ML estimates (not simulated directly)

ML-r²SCAN run on largely disordered Sc3Ni on amorphous ZrO2 (remark: a learned potential made the glass) finished: work of separation with slabs frozen at the interface geometry = 4.98 J/m2
ML-r²SCAN run on neodymium telluride Nd3Te2 (Pnma, orthorhombic), (001) slab finished: electron work function = 2.98 eV
ML-r²SCAN run on Ge2O2(SeN2) (Pm) finished: ε∞ = 3.84
ML-r2SCAN with HSE06 band edges run on IrSn on Si(001) (remark: this method failed a lab check) finished: Schottky barrier Φn = 0.65 eV
ML-HSE06 run on BaLaAlSiO6 (Pm, monoclinic) finished: estimated bandgap energy = 5.42 eV
ML-r2SCAN with HSE06 band edges run on copper molybdenum oxide Cu3MoO6 (Ia-3, cubic), O_i (remark: further charges may be stable) finished: ε(+/0) − Ev = 1.04 eV
ML-r²SCAN run on Mg2SiB2 (P-6m2, hexagonal) finished: incompressibility = 104 GPa
ML-r²SCAN run on interface between Ru3Zr and a-Al2O3 (remark: a learned potential made the glass; this method failed a lab check) finished: effective work function = 4.17 eV